Estimated by a model fitted to DFT

[ML-predicted r2SCAN+rVV10] R-3m PtCoO2(11-20) on R-3 ZnTiO3(0001) (remark: this method failed a lab check: work of separation): W_sep = 1.3 J/m²
[ML-predicted r2SCAN+rVV10] cubic CsPbBr₃ (100)/rhombohedral LaAlO₃ (01-12) interface: W_sep = 1.1 J/m²
[ML-predicted r2SCAN+rVV10] PtCoO₂ (01-12)/Li (110) interface: W_sep = 2.6 J/m²
[ML-predicted r2SCAN+rVV10] Cs (110)/CsPbF₃ (110) interface (remark: this method failed a lab check: work of separation): W_sep = 0.3 J/m²
[ML-predicted r2SCAN+rVV10] Ag (111) bonded to monoclinic tungsten trioxide-structured WO₃ (010) (remark: this method failed a lab check: a work of adhesion's change between two substrates): W_sep = 0.6 J/m²
[ML-predicted r2SCAN+rVV10] Nb₃Pt (100)/CaO (100) interface (remark: this method failed a lab check: work of separation): W_sep = 1.6 J/m²
[ML-predicted r2SCAN+rVV10] Fm-3m ZrC(100) on P-6m2 MoP(0001): W_sep = 4 J/m²
[ML-predicted r2SCAN+rVV10] HfMo₂ (100)/Ir₂P (110) interface: W_sep = 5.1 J/m²
[ML-predicted r2SCAN+rVV10] NiSb (0001)/FeCo (110) interface: W_sep = 3.5 J/m²
[ML-predicted r2SCAN+rVV10] Ta (100)/PdHg (110) interface: W_sep = 3.3 J/m²
[ML-predicted r2SCAN+rVV10] BaNb₇O₉ (001)/hexagonal CdS (10-10) interface (remark: this method failed a lab check: work of separation): W_sep = 0.8 J/m²
[ML-predicted r2SCAN+rVV10] TaO₂ (100)/Ti₃AlC (100) interface: W_sep = 2.1 J/m²
[ML-predicted r2SCAN+rVV10] Co₂MnSn (100)/SrHfO₃ (101) interface (remark: this method failed a lab check: work of separation): W_sep = 2.3 J/m²
[ML-predicted r2SCAN+rVV10] Fe (110) bonded to Sc-terminated aluminium diboride-structured ScB₂ (11−21) (remark: this method has passed no lab check, and failed one on pairs that react): W_sep = 3.4 J/m²
[ML-predicted r2SCAN+rVV10] Sc (0001) bonded to MnP-structured NiGe (011) (remark: this method has passed no lab check, and failed one on pairs that react): W_sep = 3.7 J/m²
[ML-predicted r2SCAN+rVV10] Os (0001) bonded to rutile-structured MgF₂ (101) (remark: this method failed a lab check: a work of adhesion's change between two substrates): W_sep = 0.7 J/m²
[ML-predicted r2SCAN+rVV10] I4/mcm Ir3Si(001) on P63mc AlN(11-20) (remark: this method failed a lab check: work of separation): W_sep = 3.1 J/m²
[ML-predicted r2SCAN+rVV10] CoSi (110)/KF (100) interface (remark: this method failed a lab check: work of separation): W_sep = 0.5 J/m²
[ML-predicted r2SCAN+rVV10] Cu (100)/AuSn₄ (110) interface: W_sep = 2.2 J/m²
[ML-predicted r2SCAN+rVV10] Sr (001) bonded to fluorite-structured NiSi₂ (111) (remark: this method has passed no lab check, and failed one on pairs that react): W_sep = 1.8 J/m²
[ML-predicted r2SCAN+rVV10] TiRe (110)/ZrAl₃ (101) interface: W_sep = 4 J/m²
[ML-predicted r2SCAN+rVV10] tetragonal ZrO₂ (100)/Sr₂SnS₄ (010) interface: W_sep = 0.9 J/m²
[ML-predicted r2SCAN+rVV10] I4mm BaSrTi2O6(110) [perovskite (100)] on C2/c Ba2ZnO3(001): W_sep = 1.9 J/m²
[ML-predicted r2SCAN+rVV10] Cu (100)/Rh₂P (111) interface: W_sep = 2.7 J/m²